Properties predicted by machine learning for real and hypothetical materials:

According to ML-DFT-r2SCAN, intermetallic ZrAl8Cr7Ga4 (R32) has a transverse speed of sound of 3.68 km s⁻¹.
According to ML-r²SCAN+rVV10, La3OsO7 (Cmcm) has a transverse speed of sound of 2.99 km s⁻¹.
At the ML-DFT-r2SCAN level, cubic NiRh2O4 shows a transverse speed of sound of 2.74 km s⁻¹.
According to ML-DFT-r2SCAN, ScNiSn8PtAu (P4mm) has a transverse speed of sound of 1.51 km s⁻¹.
At the ML-DFT-r2SCAN level, Hf2Mg14TiV2Ge2 (Cmmm) shows a transverse speed of sound of 3.20 km s⁻¹.
According to ML-DFT-r2SCAN, Mg2HfON2 (Cmc2_1) has a transverse speed of sound of 3.31 km s⁻¹.
At the ML-DFT-r2SCAN level, intermetallic ZnGa2Cu9 (Pm-3n) shows a transverse speed of sound of 2.34 km s⁻¹.
According to ML-DFT-r2SCAN, Sc9SiBSb4S5 (R-3m) has a transverse speed of sound of 3.45 km s⁻¹.
At the ML-DFT-r2SCAN level, intermetallic Pr3Pt2Ga9 (Immm) shows a transverse speed of sound of 2.52 km s⁻¹.
According to ML-r²SCAN+rVV10, HfH7ClCuN2O6 (P-1) has a transverse speed of sound of 2.16 km s⁻¹.
At the ML-DFT-r2SCAN level, Gd2GaSbO7 (Imma) shows a transverse speed of sound of 3.64 km s⁻¹.
According to ML-DFT-r2SCAN, intermetallic AuLi2 (P-3m1) has a transverse speed of sound of 1.50 km s⁻¹.
According to ML-r²SCAN+rVV10, intermetallic ThBi2 (P4/nmm) has a transverse speed of sound of 1.67 km s⁻¹.
According to ML-r²SCAN+U, Na3Co(LaO2)6 (R-3) has a transverse speed of sound of 2.83 km s⁻¹.
According to ML-DFT-r2SCAN, intermetallic Eu2Sn (Pnma) has a transverse speed of sound of 1.57 km s⁻¹.
At the ML-r²SCAN+U level, the manganese barium oxide MnBa2O4 (I-4) shows a transverse speed of sound of 2.50 km s⁻¹.
According to ML-DFT-r2SCAN, intermetallic Ba3Pd2Ni (Cmmm) has a transverse speed of sound of 1.44 km s⁻¹.
According to ML-DFT-r2SCAN, La3Sb2Al2 (Immm) has a transverse speed of sound of 2.49 km s⁻¹.
At the ML-r²SCAN+U+rVV10 level, Fe2Mo3O3F14 (R3c) shows a transverse speed of sound of 2.47 km s⁻¹.
According to ML-DFT-r2SCAN, the samarium nickel boride SmNiB4 (Pbam) has a transverse speed of sound of 4.68 km s⁻¹.
At the ML-DFT-r2SCAN level, V5Pd4Zn (P4/mmm) shows a transverse speed of sound of 2.89 km s⁻¹.
According to ML-DFT-r2SCAN, intermetallic Ho2Ga14Ag3Au3 (F222) has a transverse speed of sound of 1.81 km s⁻¹.
At the ML-DFT-r2SCAN level, intermetallic V3Bi4 (C2/m) shows a transverse speed of sound of 1.92 km s⁻¹.
At the ML-DFT-r2SCAN level, intermetallic ScAu3Zn (P2_1/m) shows a transverse speed of sound of 1.46 km s⁻¹.